Predictions of a model fitted to DFT for known or invented materials (not first-principles results)

| Crystal | Space group | Case | Functional | Formation energy before relaxation [eV] |
|---|---|---|---|---|
| YMo6Ge6 | Amm2 | neutral vacant molybdenum site (Va_Mo), μ_Mo at the Mo-rich limit | ML-r2SCAN meta-GGA | 1.4 |
| ZnAg | Pm-3m | neutral Ag vacancy, Ag-rich | ML-r2SCAN meta-GGA | 0.7 |
| MgZnTe2 | P-4m2 | neutral vacant tellurium site (Va_Te), μ_Te at the Te-rich limit | ML-r2SCAN meta-GGA | 4.4 |
| gallium vanadate | C2/m | neutral vacant oxygen site (Va_O), μ_O at the O-rich limit | ML-r2SCAN meta-GGA | 4.8 |
| BaW3O10 | P21/c | neutral vacant oxygen site (Va_O), μ_O at the O-rich limit | ML-r2SCAN meta-GGA | 5 |
| ZrZn | Cmcm | neutral vacant zirconium site (Va_Zr), μ_Zr at the Zr-rich limit | ML-r2SCAN meta-GGA | 3.2 |
| CaTh4Ge5 | I4/m | neutral vacant germanium site (Va_Ge), μ_Ge at the Ge-rich limit | ML-r2SCAN meta-GGA | 2.0 |
| Mn5Sn3 | P63/mcm | neutral vacant tin site (Va_Sn), μ_Sn at the Sn-rich limit | ML-r2SCAN meta-GGA | 2.2 |
| Mg2SnSiAs4 | I-4 | neutral vacant arsenic site (Va_As), μ_As at the As-rich limit | ML-r²SCAN+rVV10 | 3.2 |
| ZnMnSe2 | C2/m | neutral vacant manganese site (Va_Mn), μ_Mn at the Mn-rich limit | ML-r²SCAN+rVV10 | 2.3 |
| Sc4O | Cmmm | neutral vacant oxygen site (Va_O), μ_O at the O-rich limit | ML-r2SCAN meta-GGA | 7 |
| lithium dichromate | Pnma | neutral vacant oxygen site (Va_O), μ_O at the O-rich limit | ML-r2SCAN meta-GGA | 3.3 |
| BaAu2Sn2 | I4/mmm | neutral Au vacancy, Au-rich | ML-r2SCAN meta-GGA | 0.9 |
| ZrAu | Pm-3m | neutral vacant gold site (Va_Au), μ_Au at the Au-rich limit | ML-r2SCAN meta-GGA | 2.1 |
| CoAlN2 | I-42d | neutral vacant nitrogen site (Va_N), μ_N at the N-rich limit | ML-r²SCAN+rVV10 | 2.5 |
| hafnium digermanide | P6222 | neutral vacant germanium site (Va_Ge), μ_Ge at the Ge-rich limit | ML-r2SCAN meta-GGA | 1.8 |
| MgScZr2S4 | Imma | neutral vacant scandium site (Va_Sc), μ_Sc at the Sc-rich limit | ML-r2SCAN meta-GGA | 1.9 |
| Ba8RhMn5 | I-4 | neutral vacant manganese site (Va_Mn), μ_Mn at the Mn-rich limit | ML-r2SCAN meta-GGA | 0.8 |
| Zr4Zn5Al | P4/m | neutral vacant zinc site (Va_Zn), μ_Zn at the Zn-rich limit | ML-r2SCAN meta-GGA | 1.8 |
| Hg8O7S | F-43m | neutral vacant sulfur site (Va_S), μ_S at the S-rich limit | ML-r2SCAN meta-GGA | 2.2 |
| Sr4Mn3ZrO12 | P-1 | neutral Sr vacancy, Sr-rich | ML-r2SCAN meta-GGA | 10 |
| RhSnS4 | P2/m | neutral Rh vacancy, Rh-rich | ML-r2SCAN meta-GGA | 4.0 |
| SrCu2O4 | I41/a | neutral vacant copper site (Va_Cu), μ_Cu at the Cu-rich limit | ML-r2SCAN meta-GGA | 6 |
| Y2FeIr4Sb3 | P-4m2 | neutral vacant antimony site (Va_Sb), μ_Sb at the Sb-rich limit | ML-r2SCAN meta-GGA | 3.4 |